compound	space group	functional	predicted minimum vertical gap between the valence and conduction bands [eV]
orthorhombic CaO4S	Pnma	ML-DFT-HSE06	8.21